Learned estimates of DFT results for real and hypothetical materials (not first-principles results).

| formula | symmetry | theory | remark | maximum zone-center phonon frequency (no LO-TO splitting) [cm-1] |
|---|---|---|---|---|
| MgIn2F4 | C2/c, no. 15 | ML-r²SCAN | without LO-TO splitting | 469 |
| ScB3S6 | P-31c, no. 163 | ML-r2SCAN+rVV10 | without LO-TO splitting | 939 |
| RbLaGeSe4 | P21 | ML-r2SCAN+rVV10 | without LO-TO splitting | 303 |
| KCe2Cl4F3 | Cmmm, no. 65 | ML-r2SCAN+U | without LO-TO splitting | 392 |
| Tb5Y11O24 | P1, no. 1 | ML-r²SCAN | without LO-TO splitting | 602 |
| KMgBO3 | P213 | ML-HSE06 | without LO-TO splitting | 1368 |
| Na3InSb2 | P2_1/c, no. 14 | ML-r2SCAN+rVV10 | without LO-TO splitting | 209 |
| Ca5CrN5 | C2/m | ML-r2SCAN+rVV10 | without LO-TO splitting | 843 |
| Cs2GdAmW4O16 | P-3m1, no. 164 | ML-PBEsol | without LO-TO splitting | 959 |
| GeTa2O6 | Cc, no. 9 | ML-r2SCANh | without LO-TO splitting | 959 |
| Ge4Se3O | P-1 | ML-r2SCAN+rVV10 | without LO-TO splitting | 488 |
| MgVTeO6 | P312 | ML-r²SCAN | without LO-TO splitting | 729 |
| PoSeCl4 | I4/mmm | ML-r2SCAN+rVV10 | without LO-TO splitting | 308 |
| Gd3AlO6 | Cmc2_1, no. 36 | ML-r²SCAN | without LO-TO splitting | 742 |
| Ti4Fe2C5 | P31m, no. 157 | ML-r²SCAN | without LO-TO splitting | 776 |
| Pd3Pt4Zn | P1, no. 1 | ML-r²SCAN | without LO-TO splitting | 227 |